Approximate values from a learned model for possibly hypothetical materials

We ran ML-r²SCAN+rVV10 on Ba2GdInSe5 [Cmc21, #36] (T/K = 300) and found that its isotopically pure lattice thermal conductivity is 1.74 W/mK. When a (210)-oriented V3Ge surface [P42/n, #86] is calculated with ML-r²SCAN+rVV10, the E_vac − EF is 4.23 eV. We ran ML-r²SCAN+rVV10 on Na9CoSi6S18 [R3, #146] and found that its formation energy from the elements is -1.05 eV/atom. We ran an ML model of a learned potential on amorphous 28.2Y2O3·41MgO·30.8SiO2 and found that its density ρ is 4.04 g/cc. We ran ML-r²SCAN+rVV10 on a lead(111)/calcium hydride iodide (001) junction (remark: this method failed a lab check) and found that its work of separation W_sep is 0.25 J/m2. When a dilute S dopant in In [Im-3m, #229] is calculated with ML-r2SCAN, the solution energy relative to the elemental solute is 0.20 eV. When Fm-3m Na2S(111) on F-43m InAs(110) is calculated with ML-r²SCAN+rVV10 with HSE06 band edges, the valence band offset of Na2S with respect to InAs is -1.18 eV. When ZrSn2F8 [C2/m, #12] is calculated with ML-HSE06, the electronic contribution to the dielectric constant is 2.73.